ML estimates for real and hypothetical materials (not first-principles results).

Formula  Symmetry  Case  Functional  Remark  Result
RbLi2MnBi3Se7  P-1  -  ML-r²SCAN + spin-orbit coupling  -  bandgap (r2SCAN, SOC included) 0.8 eV
tetragonal Cr2Co2Al7  #139  -  ML-r²SCAN  -  energy gain of the FM state over the most stable alternative spin configuration -30 meV per magnetic atom
Ca(001)/ZnAl2O4(001) interface  -  -  ML-r²SCAN+rVV10  -  equilibrium interfacial distance d_0 1.7 angstrom
orthorhombic Ca2RuIrSi2  #72  -  ML-r²SCAN  -  interband contribution to ε_2 at 5 eV 6.7
orthorhombic ThSi2SnO6  #65  -  ML-r²SCAN+rVV10 shifted to the HSE06 gap  -  589 nm absorption coefficient due to k-conserving transitions 0 per μm
La3TiSe  Pm-3m  -  ML-r²SCAN  -  reflectivity (633 nm) 62 %
triclinic Cu2HgGeSeO3  #2  antisite O on the Se sublattice (O(Se)), growth conditions most conducive to defect formation  ML-r²SCAN with HSE06 band edges  further charges may be stable  E_f(q = 0, E_F = E_VBM) 0.7 eV
tetragonal Sn2IrF6  #136  -  ML-r²SCAN  -  density of states effective mass of holes 4 m_0
film of GaP(110) (F-43m) on RbYS2(10-14) (R-3m)  -  -  ML-r²SCAN+rVV10  -  interface dipole Δ 1.5 eV
triclinic NaAmP2S6  #2  -  ML-r²SCAN shifted to the HSE06 gap  -  real part of the complex refractive index at 589 nm 2.4
hexagonal Ti2W2AlC3  #194  -  ML-r²SCAN  -  interband contribution to ε_2 at 2 eV 22
Rb2Mo3O8(TeO3)2  P-1  -  ML-r²SCAN+rVV10  -  theoretical density 4.7 g/cc